Machine-learning estimates, not calculations

| formula | method | remark | work of separation [J/m²] |
|---|---|---|---|
| R-3 MnTiO3(01-12) on F-43m GaP(110) | ML-estimated r²SCAN+rVV10 | - | 0.66 |
| C2/m MgV2O6(001) on P63/mmc WSe2(0001) | ML-estimated r²SCAN+rVV10 | - | 0.23 |
| TmTl(110)/AlB$_2$(0001) interface | ML-estimated r²SCAN+rVV10 | - | 2.79 |
| SnSe$_2$(0001)/MgSe(100) interface | ML-estimated r²SCAN+rVV10 | - | 0.26 |
| CuPd(110) on Mo-ended Mo3Si(110) (A15 structure) | ML-estimated r²SCAN+rVV10 | this method has passed no lab check, and failed one on pairs that react | 4.14 |
| Rh(001) on a TiSi$_2$(001) (C49 type) substrate | ML-estimated r²SCAN+rVV10 | this method has passed no lab check, and failed one on pairs that react | 5.2 |
| Imm2 Cu2GeTe3(101) on R-3m PtCoO2(0001) | ML-estimated r²SCAN+rVV10 | - | 3.27 |
| Y$_3$TaO$_7$(110)/MgCl$_2$(0001) interface | ML-estimated r²SCAN+rVV10 | - | 0.33 |
| Ti$_8$C$_5$(01$\bar{1}$5)/Ti$_2$AlN(0001) interface | ML-estimated r²SCAN+rVV10 | - | 3.17 |
| Immm Nb3B4(001) on P63/mcm Y5Ge3(10-10) | ML-estimated r²SCAN+rVV10 | - | 3.15 |
| CoPt(001)/Ho(10$\bar{1}$1) interface | ML-estimated r²SCAN+rVV10 | - | 4.44 |
| ZrSi(111)/MnTe(10$\bar{1}$2) interface | ML-estimated r²SCAN+rVV10 | this method failed a lab check: work of separation | 1.29 |
| TiN(001) on SnO2(101) (rutile structure) | ML-estimated r²SCAN+rVV10 | this method failed a lab check: a work of adhesion's change between two substrates | 2.51 |
| Co$_3$O$_4$(100)/AlInAs$_2$(001) [zincblende (100)] interface | ML-estimated r²SCAN+rVV10 | - | 2.05 |
| Na(110)/SrAl$_4$O$_7$(100) interface | ML-estimated r²SCAN+rVV10 | this method failed a lab check: work of separation | 0.67 |
| NbSe$_2$(0001)/LaZn$_5$(0001) interface | ML-estimated r²SCAN+rVV10 | - | 1.43 |
| WTe$_2$(001)/Ge(110) interface | ML-estimated r²SCAN+rVV10 | this method failed a lab check: work of separation | 0.44 |
| Fm-3m Au(110) on R-3m KYS2(0001) | ML-estimated r²SCAN+rVV10 | this method failed a lab check: work of separation | 0.43 |
| I41/amd Sn(110) on C2/m Ni3Sn4(100) | ML-estimated r²SCAN+rVV10 | - | 2.45 |
| Fm-3m Co2FeAl(111) on Pm-3m YZn(100) | ML-estimated r²SCAN+rVV10 | - | 3.9 |
| Ti$_3$Al(20$\bar{2}$1)/Pt$_2$B(0001) interface | ML-estimated r²SCAN+rVV10 | - | 5.02 |
| Pm-3m VIr3(111) on P63mc AlN(0001)B | ML-estimated r²SCAN+rVV10 | this method failed a lab check: work of separation | 2.78 |
| HfIr$_3$(110)/V$_3$S(110) interface | ML-estimated r²SCAN+rVV10 | - | 4.46 |
| TiB(210)/CaTe(100) interface | ML-estimated r²SCAN+rVV10 | this method failed a lab check: work of separation | 1.29 |